At the ML-r2SCAN meta-GGA level, CrIn3Ge3IrPd12 (space group C2/m, monoclinic) shows a compression modulus of 156 GPa.